Estimates, from a fitted model

# ML-estimated electron affinity [eV]; ML-estimated volume per atom [Å³]; ML-estimated coefficient of thermal expansion [10⁻⁶/K]; ML-estimated Debye temperature Θ_D [K]; ML-estimated heat of formation [eV per atom]
Cs₂LiNbSe₄ = 2.74 35 29.2 133 -1.3
F₃LiZn = 2.88 10.3 17.8 464 -2.9
Re₀.₁Tc₀.₉O₂ = 5.02 10.7 6.7 562 -1.6
KPt₂Te₃ = 3.49 29 22.7 148 -0.55
C₈Gd₆Br₂Cl₂MnSi₄ = 3.48 17.3 10.2 314 -0.9
BaSnCu₂Te₄ = 4.01 31 14.1 184 -0.64
Rb₂AlCuMo₆Se₈ = 3.22 24 19.9 192 -0.75
SnCBr3N2F5 (Pm-3m) = 4.08 22 29.6 141 -1.0
SnH₅CN₂Cl₃ = 3.41 15.4 28.0 200 -0.49
Ca₃Hg₂Te₂S₃ = 3.45 27 13.3 194 -1.3
SnH5CCl2.25Br0.75N2 = 3.46 15.8 28.5 188 -0.47
H6C2SeSI2 = 3.19 17.3 29.1 161 -0.09
Ho₂Be₉P₈ = 3.62 14.1 8.7 581 -0.74
Zn₀.₁Sn₁.₉N₂ = 4.22 15.4 9.0 375 0.02
TeBr₄ = 3.95 35 36.0 113 -0.39
InP₀.₉Sb₀.₁ = 4.54 26 4.8 286 -0.32